crystal & method & density ρ [g/cm^3] \\
\hline
amorphous Mg-Al-Si-Ti-O (cation ratio Mg:Al:Si:Ti = 41:33:16:10) & an ML model of a learned potential & 2.91 \\
amorphous As35Ge18Sb23Te24 & an ML model of a learned potential & 5.44 \\